{"compound": "orthorhombic Rb₂TiAs₂", "space_group": "Ibam", "system": "temperature: 300", "method": "ML-r2SCAN+rVV10", "mean κ_lat at 300 K with no phonon–isotope scattering (r2SCAN phonon BTE) [W/mK]": 1.4}
{"compound": "Cd(0001)/Sr₂TiO₄(001) (K2NiF4 structure) interface", "method": "ML-r2SCAN+rVV10 with HSE06 band edges", "Schottky barrier height for electrons [eV]": 0.9}
{"compound": "Gd", "space_group": "Fm-3m", "system": "dilute In solute", "method": "ML-r²SCAN", "heat of solution with respect to the pure elemental solute [eV]": -1.2}
{"compound": "Y2As3Se", "space_group": "P21/m", "method": "ML-r2SCAN+rVV10", "predicted band gap E_g [eV]": 0.0}
{"compound": "GaAs/In0.5625Al0.4375As on InP(001)", "method": "ML-HSE06 + spin-orbit coupling", "remark": "this method failed a lab check", "CBM of In₀.₅₆₂₅Al₀.₄₃₇₅As relative to GaAs [eV]": 0.2}
{"compound": "orthorhombic Sc₆NiIn₂", "space_group": "Fmmm", "method": "ML-r²SCAN", "formation energy per atom [eV atom⁻¹]": -0.4}
{"compound": "orthorhombic NaScSiO₄", "space_group": "Pnma", "method": "ML-r²SCAN", "CBM effective mass [m_0]": 2.7}
{"compound": "hexagonal ZnS(0001)A [4H polytype] covered by CsCl-type HoHg(110)", "method": "ML-r2SCAN+rVV10", "remark": "this method failed a lab check", "W_sep [J/m2]": 1.8}
{"compound": "Mg3Pd20Si6", "space_group": "I4/mmm", "method": "ML-r²SCAN", "G-modulus [GPa]": 50}
{"compound": "cubic Ta₆AlSb(111) surface", "space_group": "Pm3̄", "method": "ML-r²SCAN", "work function Φ [eV]": 3.9}
{"compound": "triclinic RaZr₂CdF₁₂", "space_group": "P1̄", "method": "ML-r²SCAN", "effective hole mass [m_0]": 20}
{"compound": "tetragonal ordered BeTe₀.₇₅Se₀.₂₅", "space_group": "P4̄m2", "system": "tellurium-site nitrogen", "method": "ML-r2SCAN with HSE06 band edges", "remark": "further charges may be stable", "(-/0) thermodynamic transition level above the valence band edge [eV]": 0.1}
{"compound": "monoclinic Na₂Ta₃N₄", "space_group": "Pm", "method": "ML-r2SCAN+rVV10", "bare plasma frequency ω_pl [eV]": 3.0}
{"compound": "monoclinic Mg₃Al₂", "space_group": "C2/m", "method": "ML-r²SCAN", "formation energy per atom [eV atom⁻¹]": 0.0}
{"compound": "ZnGa2SiAs4", "space_group": "I-4", "system": "(211) surface, from the bulk band edges", "method": "ML-HSE06", "ionization potential (IP) [eV]": 5.3}
{"compound": "triclinic Fe₄NiSe₂Cl₂O₆F₈", "space_group": "P1̄", "method": "ML-HSE06", "predicted band gap E_g [eV]": 3.3}